Machine-learning estimates, not calculations

* tetragonal Hf2Si(001) on top of orthorhombic Ca3GeO(121): surrogate r2SCAN+rVV10 (remark: this method failed a lab check: work of separation) work of separation 1.3 J/m²
* cubic CoSi(100) on top of tetragonal CuAu(001): surrogate r2SCAN+rVV10 work of separation 3.36 J/m²
* I4/mmm SrGa4(101) on Cmce Ga(100): surrogate r2SCAN+rVV10 work of separation 1.34 J/m²
* trigonal Ag2F(10-10) on top of tetragonal TaTe4(100): surrogate r2SCAN+rVV10 work of separation 0.76 J/m²
* tetragonal BaTiO3(110) on top of hexagonal LaSeF(0001): surrogate r2SCAN+rVV10 work of separation 1.07 J/m²
* hexagonal Hf(10-11) on top of hexagonal K3P(10-10): surrogate r2SCAN+rVV10 (remark: this method failed a lab check: work of separation) work of separation 1.14 J/m²
* rhombohedral Ti8C5(01-12) on top of cubic SrSe(100): surrogate r2SCAN+rVV10 (remark: this method failed a lab check: work of separation) work of separation 0.87 J/m²
* fcc Pb(100) on top of orthorhombic CaAg(010): surrogate r2SCAN+rVV10 work of separation 1.16 J/m²
* Sr(111) in contact with V2C(110): surrogate r2SCAN+rVV10 (remark: this method has passed no lab check, and failed one on pairs that react) work of separation 2.07 J/m²
* cubic CoSi(110) on top of olivine-type BeAl2O4(010): surrogate r2SCAN+rVV10 (remark: this method failed a lab check: work of separation) work of separation 1.14 J/m²
* α-Mg3Sb2(10-11) on top of orthorhombic TaVO5(100): surrogate r2SCAN+rVV10 work of separation 0.66 J/m²
* Pm-3m YB6(111) on R-3 NaBiO3(0001): surrogate r2SCAN+rVV10 (remark: this method failed a lab check: work of separation) work of separation 2.99 J/m²